Neural-network predictions for real and hypothetical materials (not calculations).

We ran an ML model of a dielectric-dependent hybrid with spin–orbit coupling on AgSbO3/SrZrO3, (001) orientation, at the in-plane lattice constant of SrSnO3 (remark: this method failed a lab check) and found that its Ec(SrZrO3) - Ec(AgSbO3) is 3.81 eV.
When β-Al1.5Ga0.5O3/β-Al1.25In0.5Ga0.25O3 on β-Al0.5Ga1.5O3(010) is calculated with an ML model of a dielectric-dependent hybrid with spin–orbit coupling (remark: this method failed a lab check), the Ec(β-Al1.25In0.5Ga0.25O3) - Ec(β-Al1.5Ga0.5O3) is -1.18 eV.
We ran an ML model of a dielectric-dependent hybrid with spin–orbit coupling on YScO3/Pb0.5Ca0.5SnO3, (001) orientation, at the in-plane lattice constant of BaSn0.5Ti0.5O3 (remark: this method failed a lab check) and found that its Ec(Ca0.5Pb0.5SnO3) - Ec(YScO3) is -2.60 eV.
When AgNbO3/SrHfO3, (001) orientation, at the in-plane lattice constant of AgTaO3 is calculated with an ML model of a dielectric-dependent hybrid with spin–orbit coupling (remark: this method failed a lab check), the Ec(SrHfO3) - Ec(AgNbO3) is 2.95 eV.